Machine-learning estimates, not calculations

P-3m1 BaMg2P2(0001) on P-421m BaSe3(100)
functional: estimated r2SCAN+rVV10
interfacial work of separation: 1.09 J m⁻²

TaN(100) [Fm-3m] on a Co₂MnSi(110) [Fm-3m] substrate
functional: estimated r2SCAN+rVV10
interfacial work of separation: 3.07 J m⁻²

LaRh(010) [Cmcm] on a ZnS(100) [F-43m] substrate
functional: estimated r2SCAN+rVV10
remark: this method failed a lab check: work of separation
interfacial work of separation: 1.45 J m⁻²

P-31m Ta2N(10-10) on Pnma PtSi(100)
functional: estimated r2SCAN+rVV10
interfacial work of separation: 3.6 J m⁻²

HoTl(110) [Pm-3m] on an AlInAs₂(100) [P-4m2] [zincblende (110)] substrate
functional: estimated r2SCAN+rVV10
remark: this method failed a lab check: work of separation
interfacial work of separation: 1.55 J m⁻²

Mg(10-11) [P6₃/mmc] on a Si₃N₄(10-10) [P31c] substrate
functional: estimated r2SCAN+rVV10
remark: this method failed a lab check: work of separation
interfacial work of separation: 2.02 J m⁻²

Ag(111) [Fm-3m] on a V₃Si(111) [Pm-3n] substrate
functional: estimated r2SCAN+rVV10
interfacial work of separation: 2.55 J m⁻²

Cr(100) [Im-3m] on a ThN(100) [Fm-3m] substrate
functional: estimated r2SCAN+rVV10
interfacial work of separation: 1.88 J m⁻²